Learned estimates of DFT results for real and hypothetical materials (not simulated directly):

HfGa₃Cu₅HgS₁₀ [P-1] by ML-r2SCAN → estimated band gap 0.84 eV